Machine-learning estimates, not calculations

cubic InP(111)B/hexagonal BaAgSb(0001) stack | estimated r2SCAN+rVV10 | work of interfacial separation: 1.15 J/m²
orthorhombic Cu₃Ge(001)/tetragonal SrMoO₄(101) stack | estimated r2SCAN+rVV10 (remark: this method failed a lab check: work of separation) | work of interfacial separation: 0.52 J/m²